Approximate values from a learned model (not calculations).

Compound & Space group & Method & Electron mass (in the ab plane) [m_e] \\
\hline
FrMgInBr6 & P312 & ML-r2SCAN+rVV10 & 0.7 \\
rhombohedral Cr$_4$V$_2$Rb$_4$Si$_2$As$_2$S$_{17}$ & R3 & ML-DFT-r2SCAN & 8 \\
tetragonal EuMg$_2$SbBr$_3$ & P4/mmm & ML-r2SCAN+rVV10 & 0.4 \\
tetragonal Rb$_2$N$_3$Br & P4/mbm & ML-DFT-r2SCAN & 0.6 \\
rhombohedral VCa$_4$O$_6$ & R-3c & ML-r2SCAN+U & 8 \\
rhombohedral ErCsTe$_2$ & R-3m & ML-r2SCAN+rVV10 & 0.4 \\
tetragonal NaKS & P4/nmm & ML-r2SCAN+rVV10 & 0.3 \\
rhombohedral In$_2$LaCsBr$_6$ & R3 & ML-r2SCAN+rVV10 & 23 \\
tetragonal Mo$_2$Lu$_2$O$_7$ & P4/mcc & ML-r2SCAN+U & 1.3 \\
hexagonal CuY$_3$SiS$_7$ & P6$_3$ & ML-DFT-r2SCAN & 1.0 \\
Mo3VO6 & R-3 & ML-r2SCAN+U & 11 \\
tetragonal Ac$_3$S$_4$I & P4/mmm & ML-DFT-r2SCAN & 0.5 \\
rhombohedral ReBr$_3$ & R-3m & ML-r2SCAN+rVV10 & 19 \\
rhombohedral Zr$_4$FeBi$_3$O$_{14}$ & R-3m & ML-r2SCAN+U & 12 \\
hexagonal Nb$_2$Ca$_4$O$_9$ & P6$_3$/m & ML-DFT-r2SCAN & 4 \\
tetragonal La$_4$Li$_5$Ge$_4$O$_{16}$F & I-4 & ML-DFT-r2SCAN & 0.7 \\